Zr4AsTe3 (space group I4/mmm) was studied in ML-r²SCAN, where its lowest plasmon energy equals 18.4 eV.

orthorhombic LaInSbGe (space group Pmmm) was studied in ML-r²SCAN, where its lowest plasmon energy equals 13.4 eV.

hexagonal Ca$_{3}$AuIn$_{3}$Sb$_{2}$ (space group P-62m) was studied in ML-r²SCAN, where its lowest plasmon energy equals 12.1 eV.

rhombohedral IrCuZn$_{6}$ (space group R-3m) was studied in ML-r²SCAN, where its lowest plasmon energy equals 14.3 eV.

tetragonal Ti$_{3}$Ni$_{19}$Sn$_{3}$Se$_{6}$S$_{6}$ (space group I4mm) was studied in ML-r²SCAN, where its lowest plasmon energy equals 19.2 eV.

rhombohedral SrMg$_{2}$AuSn (space group R3m) was studied in ML-r²SCAN, where its lowest plasmon energy equals 10.8 eV.

Within ML-r²SCAN, tetragonal Sr$_{2}$MgAu$_{4}$Fe$_{3}$ (space group P-4m2) is found to have a lowest plasmon energy of 10.2 eV.

Within ML-r²SCAN, tetragonal LaPd$_{2}$Ga$_{9}$ (space group I4$_{1}$/amd) is found to have a lowest plasmon energy of 13.9 eV.